Estimates, from a fitted model

Columns: ML-estimated band gap E_g [eV]; ML-estimated formation enthalpy [eV/atom]; ML-estimated bulk modulus B [GPa]; ML-estimated atomic volume [Å³]
MgCa2P2 is 2.07 -1.21 53 23.7
NaGaSnS4 is 2.78 -0.87 23 25.2
VLi0.15Cu2.85S4 (P-43m) is 1.45 -0.67 42 19.58
Mg2CaSO6 is 7.18 -2.75 90 11.93
W2CuK2O6 is 1.47 -1.98 59 14.91
BaTiSO6 is 3.39 -2.64 66 13.86
AlNdSO6 is 6.92 -2.86 120 11.80
CsF0.96I0.04 is 8.93 -2.85 24 28.0